Ru3Al2Si3 [P-1], Mg_Al; ML-HSE06 (remark: further charges may be stable); (-1/0) CTL above the VBM: 0.01 eV
amorphous Hf64Al23Si9Te4 oxide; ML-r2SCAN+rVV10 (remark: a learned potential made the glass); E: 137 GPa
a-Al0.61Hf0.39OxNy (N/(N+O) = 0.19); ML-r2SCAN+rVV10 (remark: a learned potential made the glass); formation energy: -3.02 eV atom⁻¹
TiSe2Br2 [C2/m], temperature: 300 K; ML-r2SCAN+rVV10; phonon thermal conductivity of the isotopically pure crystal: 2.48 W/m-K
film of ZrRu2 on β-Ga2O3(001); ML-r2SCAN with HSE06 band edges (remark: this method failed a lab check); n-type Schottky barrier height: 0.06 eV
SrGe2 [R-3m]; ML-r2SCAN; electrical resistivity at 300 K: 53 micro-ohm cm
K4VAgPt2W [Imm2]; ML-r2SCAN; modulus of rigidity (G): 9.2 GPa
Y2CoNi2 [Immm]; ML-r2SCAN; ωp: 2.86 eV
MgSb4Se7 [R32]; ML-r2SCAN+rVV10; effective mass of electrons: 0.258 m_0
Ga2Al2GeSb2Te [C2], (101) surface; ML-r2SCAN+rVV10; surface energy per unit area: 0.75 J/m²
P4/mmm PdHg(101) on P63/m Ti3Se4(10-10); ML-r2SCAN+rVV10 (remark: this method failed a lab check); work of interfacial separation: 1.42 J/m²
Cd3(CO3)2 [P-1], (010) surface, from the bulk band edges; ML-HSE06; IP: 6.84 eV
cubic thallium bromide (100) covered by L-Mg2NF(101); ML-r2SCAN+rVV10 with HSE06 band edges; valence-band edge of Mg2NF above that of TlBr: 0.51 eV
Cu3In2CrO6 [P63/mcm]; ML-r2SCAN+U; hole effective mass mh*: 4.6 m_0
Tl2Se2O7 [P-1], V_Tl migration, ion charge: 1, path: the easiest; ML-r2SCAN on a learned potential's paths; diffusion barrier: 0.58 eV
cubic barium magnesium tungstate (100) covered by tetragonal praseodymium oxychloride (001); ML-r2SCAN+rVV10 with HSE06 band edges (remark: 4f levels left out); valence-band edge of PrOCl above that of Ba2MgWO6: -1.57 eV